Estimates for ideal, clean interfaces

orthorhombic BaAg2(121) covered by cubic Cu(111) by surrogate r²SCAN+rVV10 -> work of separation (WoS) 1.94 J m⁻²
P6/mmm La10Si8O3(10-10) on Fm-3m ZrN(100) by surrogate r²SCAN+rVV10 -> work of separation (WoS) 1.49 J m⁻²